Estimates, from a fitted model

ML-estimated band gap [eV]:
LaKZnP2 1.26
K3InP2 1.35
La2ZrSe5 1.08
Cs0.05Rb0.95I 5.85
Na0.95Au0.05SnP 1.07
Cd2NbN3 1.99
SrIr4Sn2Si4 0.39
DyGd2IO4 4.48